compound, symmetry, system, method, remark, result
orthorhombic LaCoB3O7, Cmme, -, ML-r2SCAN+U, -, bulk elastic modulus 202 GPa
LiSbF6, R-3, "S on F's site, in the growth that favours it most", ML-r2SCAN with HSE06 band edges, further charges may be stable, defect formation energy at mid-gap 2.35 eV